These calculated values have been blurred a little, so none is exact

* bulk hexagonal BN, +2 state of Be atom at an interstitial site: approximate r2SCAN hopping barrier for long-range diffusion (within the (0 0 1) plane) 0.41 eV
* LiTaO3 (R3c), vacancy-mediated N diffusion, rhombohedral, on O's site, paired with a vacancy of O, charge +1: approximate r2SCAN migration barrier (within the (0 0 1) plane) 2.1 eV
* 4H-SiC (P63mc), vanadium replacing silicon complexed with a silicon vacancy: approximate HSE (remark: vanadium_Si–v_Si can rearrange into a lower defect) E(1-/2-) - E_VBM 2.18 eV
* wurtzite ZnO, Sn_Zn-Sn_Zn pair: approximate HSE06 (remark: at or just beyond a band edge in HSE06) transition level above valence band (+2/0) 3.16 eV
* wurtzite GaN, In_Ga-Sc_Ga complex: approximate HSE06 binding energy, neutral complex from neutral partners 0.19 eV
* polar orthorhombic HfO2, P_i [+5]: approximate HSE06 migration enthalpy (along [0 0 1]) 1.79 eV
* cubic diamond (C), nearest-neighbour pair of As occupying one C site and S substituting for C: approximate HSE06 (remark: As_C–S_C(+1) has rearranged away from the named sites; the host may rearrange around As_C–S_C(+1)) binding energy (positive if they attract) (As_C(+1) + S_C(0) → As_C–S_C(+1)) 0.46 eV
* Al2O3 (C2/m), migration of interstitial palladium, θ-phase, charge +2: approximate r2SCAN migration energy (along [0 1 0]) 0.95 eV
* monoclinic ZrO2, nearest-neighbour pair of substitutional Ca on the Zr site and one Ti atom in place of a host Zr atom: approximate HSE06 (remark: the host may rearrange around Ca_Zr–Ti_Zr(0); the host may rearrange around Ca_Zr(0)) charge-conserving binding energy for Ca_Zr(0) + Ti_Zr(0) → Ca_Zr–Ti_Zr(0) 0.3 eV
* bixbyite Y2O3, Hf at an Y site: approximate HSE06 transition level for +1/0 relative to the VBM 5.78 eV
* 2H-WSe2 (P63/mmc), complex of the Re_W substitutional defect and the O_Se substitutional defect at nearest-neighbour separation: approximate HSE06 (remark: the donor level of Re_W is probably too deep) association energy for O_Se(0) + Re_W(-1) → O_Se–Re_W(-1) -0.42 eV
* wurtzite AlN, Be in place of one Al atom paired with Si substituting for Al: approximate HSE06 (remark: at or just beyond a band edge in HSE06) location of ε(0/-2) above the valence band edge 5.14 eV
* HfZrO4 (Pc), vacant zirconium site, an ordered alloy: approximate HSE06 (remark: v_Zr(0) can rearrange into a lower defect; the host may rearrange around v_Zr(0); the host may rearrange around v_Zr(-1); v_Zr can rearrange into a lower defect) 0/-1 charge-state transition energy above the VBM 1.37 eV
* alpha-Ge, Sn_Ge-O_i complex: approximate HSE06 neutral complex dissociation energy -0.07 eV
* wurtzite BeO (P63mc), vanadium interstitial migration, charge state +2, unpaired electrons: 3: approximate r2SCAN meta-GGA migration barrier (within the (0 0 1) plane) 1.14 eV
* argutite (GeO2), As substituting for Ge next to N substituting for O: approximate HSE06 +1/0 ionization level above the VBM 1.52 eV